Surrogate-model predictions

| crystal | space group | case | theory | result |
|---|---|---|---|---|
| SiO2 | P3221 | O-site I with an adjacent O vacancy with charge +3, α-quartz | ML-predicted HSE06 | migration barrier 3.85 eV |
| CaF2 | - | vacancy-assisted As on F sites (with V_F) in charge state +1, fluorite-type | ML-predicted r2SCAN | migration energy 1.91 eV |